## film of BiGaO3(100) on Ge(110)
ML-r2SCAN+rVV10 results
remark: this method failed a lab check
work of separation: 1.31 J/m²